Q: What does ML-DFT (r2SCAN) give for Zr3Np2Ta3B10 [P4/mmm, no. 123]?
A: The abs((N_↑ − N_↓)/(N_↑ + N_↓)) at E_F is 0.0 %.

Q: What does ML-DFT (r2SCAN) give for Zr4Mn10Ga6Si6B [P4/nmm, no. 129]?
A: The abs((N_↑ − N_↓)/(N_↑ + N_↓)) at E_F is 0.9 %.

Q: What does ML-r2SCAN+rVV10 give for Th2Nb2CrInS5O6 [C2/m, no. 12]?
A: The abs((N_↑ − N_↓)/(N_↑ + N_↓)) at E_F is 5.2 %.

Task: estimate the ML-DFT (r2SCAN) result for VFe12Rh10B6 [Fm-3m, no. 225].
Answer: abs((N_↑ − N_↓)/(N_↑ + N_↓)) at E_F 50.0 %

Q: What does ML-DFT (r2SCAN) give for Hf8CuHg4Ge3N16 [P1, no. 1]?
A: The abs((N_↑ − N_↓)/(N_↑ + N_↓)) at E_F is 11.8 %.

Task: estimate the ML-DFT (r2SCAN) result for Mn3Ag4 [I4/mmm, no. 139].
Answer: abs((N_↑ − N_↓)/(N_↑ + N_↓)) at E_F 0.0 %

Task: estimate the ML-DFT (r2SCAN) result for Mn2In2Rh5Hg3 [I-4m2].
Answer: abs((N_↑ − N_↓)/(N_↑ + N_↓)) at E_F 0.8 %

Task: estimate the ML-DFT (r2SCAN) result for VAlGe2 [Fm-3m].
Answer: abs((N_↑ − N_↓)/(N_↑ + N_↓)) at E_F 0.7 %

Task: estimate the ML-r2SCAN+rVV10 result for Mn2VTe2 [Pnma].
Answer: abs((N_↑ − N_↓)/(N_↑ + N_↓)) at E_F 1.0 %

Q: What does ML-DFT (r2SCAN) give for Ca2ZnRuO6 [C2/m, no. 12]?
A: The abs((N_↑ − N_↓)/(N_↑ + N_↓)) at E_F is 97.7 %.

Q: What does ML-DFT (r2SCAN) give for Pt2NiSn [P4/mmm]?
A: The abs((N_↑ − N_↓)/(N_↑ + N_↓)) at E_F is 2.0 %.

Q: What does ML-DFT (r2SCAN) give for MnRh3 [P4/mmm]?
A: The abs((N_↑ − N_↓)/(N_↑ + N_↓)) at E_F is 0.0 %.